## amorphous Sb69Mg14P10Te7 oxide
ML-r2SCAN+rVV10 results
remark: a learned potential made the glass
ρ: 5.25 g/cm³

## amorphous Te0.67Bi0.33O1.83
ML-r2SCAN+rVV10 results
remark: a learned potential made the glass
ρ: 6.58 g/cm³

## amorphous aluminum hafnium silicon oxynitride (Al0.54Hf0.32Si0.14O1.014N0.477)
ML-r2SCAN+rVV10 results
remark: a learned potential made the glass
ρ: 5.64 g/cm³

## amorphous silicon aluminum oxynitride (Si0.95Al0.05O0.488N0.991)
ML-r2SCAN+rVV10 results
remark: a learned potential made the glass
ρ: 2.89 g/cm³